Rough figures, taken from calculations and perturbed at random

compound  symmetry  system  method  remark  result
monoclinic Ga2O3  -  Be-Ca pair (Be_{Ga}–Ca_{Ga})  approximate HSE06  the host may rearrange around Be_Ga–Ca_Ga(+1)  association energy (Be_{Ga}• + Ca_{Ga}× → (Be_{Ga}-Ca_{Ga})•, isolated defects minus complex) 1.35 eV
alpha-SnO  P4/nmm  K on Sn's site next to a vacancy of O  approximate HSE06  -  association energy (K_{Sn}′ + V_{O}•• → (K_{Sn}-V_{O})•, isolated defects minus complex) 0.9 eV